Machine-learning estimates, not calculations

| Formula | Theory | Remark | Work of separation [J/m²] |
|---|---|---|---|
| NdTe (100) [Fm-3m] deposited on Cr3Si (100) [Pm-3n] | ML-predicted r2SCAN+rVV10 | - | 2.59 |
| Pm-3n V3Si(100) on Pnma Co2Si(001) | ML-predicted r2SCAN+rVV10 | - | 4.41 |
| Pr (0001) [P63/mmc] deposited on K (110) [Im-3m] | ML-predicted r2SCAN+rVV10 | - | 0.59 |
| Nb3Al2C (100) [P4132] deposited on TiSi (210) [Pnma] | ML-predicted r2SCAN+rVV10 | - | 3.45 |
| Ti-terminated 312 MAX-structured Ti3SiC2 (0001)–Mg (0001) interface | ML-predicted r2SCAN+rVV10 | this method has passed no lab check, and failed one on pairs that react | 2.58 |
| Imma BaAg2(011) on Fm-3m Rh2P(110) | ML-predicted r2SCAN+rVV10 | - | 1.85 |
| CaMgC2O6 (10-11) [R-3] deposited on PbSb2O6 (11-20) [P-31m] | ML-predicted r2SCAN+rVV10 | - | 0.79 |
| Hf-terminated orthorhombic perovskite-structured SrHfO3 (101)–K (110) interface | ML-predicted r2SCAN+rVV10 | this method failed a lab check: a work of adhesion's change between two substrates | 0.69 |
| TmIn3 (110) [Pm-3m] deposited on AgInTe2 (110) [I-42d] | ML-predicted r2SCAN+rVV10 | this method failed a lab check: work of separation | 1.34 |
| Sn (110) [I41/amd] deposited on InGaAs2 (100) [P-4m2] [zincblende (110)] | ML-predicted r2SCAN+rVV10 | this method failed a lab check: work of separation | 0.85 |
| TiO2 (101) [I41/amd] deposited on CsAuCl3 (112) [I4/mmm] | ML-predicted r2SCAN+rVV10 | - | 0.29 |
| LaNi2 (111) [Fd-3m] deposited on Sr3P2O8 (0001) [R-3m] | ML-predicted r2SCAN+rVV10 | this method failed a lab check: work of separation | 1.25 |
| Ti2AlN (0001) [P63/mmc] deposited on CaCO3 (0001) [R-3c] | ML-predicted r2SCAN+rVV10 | this method failed a lab check: work of separation | 2.29 |
| Ni (100) [Fm-3m] deposited on BaS (100) [Fm-3m] | ML-predicted r2SCAN+rVV10 | this method failed a lab check: work of separation | 1.25 |
| Pm-3m Ni3Si(110) on P4/mmm CuAu(001) | ML-predicted r2SCAN+rVV10 | - | 4.07 |
| K2S (110) [Fm-3m] deposited on HfO2 (100) [Pca21] | ML-predicted r2SCAN+rVV10 | - | 0.88 |